- Nb2N (Pbcn), (010) surface: ML-r²SCAN γ_surf 2.89 J m⁻²
- CdS0.75Se0.25/Ga0.8125Al0.1875P interface, pseudomorphic on GaAs(001): ML-HSE06 + spin-orbit coupling (remark: this method failed a lab check) valence band offset of CdS0.75Se0.25 with respect to Ga0.8125Al0.1875P -0.71 eV
- BL CrBr3: ML-r2SCAN+rVV10 (remark: this method failed a lab check) work of adhesion (Wad) 0.202 J m⁻²
- amorphous Al0.5Ti0.5O1.5N0.17 on GaN: ML-r2SCAN with hybrid band edges (remark: a learned potential made the glass; this method failed a lab check) electron barrier height 1.03 eV